Surrogate-model predictions

Compound & Theory & Remark & Result \\
\hline
cubic Ir(111)/cubic V$_{3}$Sb(111) junction & surrogate r2SCAN+rVV10 & - & work of separation per unit area 5.4 J m⁻² \\
fcc Pt(100)/orthorhombic Pt$_{2}$Ge$_{3}$(100) junction & surrogate r2SCAN+rVV10 & - & work of separation per unit area 4.1 J m⁻² \\
C15 YRh$_{2}$(100)/hexagonal ZnO(10$\bar{1}$0) junction & surrogate r2SCAN+rVV10 & this method failed a lab check: work of separation & work of separation per unit area 2.7 J m⁻² \\
film of Ta(110) on La$_{2}$SiO$_{5}$(100) & surrogate r2SCAN+rVV10 & this method failed a lab check: a work of adhesion's change between two substrates & interface separation energy 1.5 J m⁻² \\
hexagonal Ta$_{3}$AlC$_{2}$(0001)/bcc Ta(110) junction & surrogate r2SCAN+rVV10 & - & work of separation per unit area 5.7 J m⁻² \\
hexagonal LiPd(10$\bar{1}$0)/body-centered tetragonal In(110) junction & surrogate r2SCAN+rVV10 & - & work of separation per unit area 2.7 J m⁻² \\
P-31m Ta2N(10-10) on Imm2 Cu2GeTe3(010) & surrogate r2SCAN+rVV10 & - & work of separation per unit area 2.2 J m⁻² \\
B2 HoRh(110)/hexagonal Ho(10$\bar{1}$1) junction & surrogate r2SCAN+rVV10 & - & work of separation per unit area 2.4 J m⁻² \\
Pm-3m AuZn(100) on Im-3m Ta(110) & surrogate r2SCAN+rVV10 & - & work of separation per unit area 3.7 J m⁻² \\
Im-3m Ta(100) on I-42d CuBSe2(103) & surrogate r2SCAN+rVV10 & this method failed a lab check: work of separation & work of separation per unit area 2.7 J m⁻² \\
Fm-3m CaO(100) on I-4 BAsO4(100) & surrogate r2SCAN+rVV10 & - & work of separation per unit area 0.5 J m⁻² \\
rhombohedral HgIn(10$\bar{1}$4)/monoclinic CoGe(001) junction & surrogate r2SCAN+rVV10 & - & work of separation per unit area 2.4 J m⁻² \\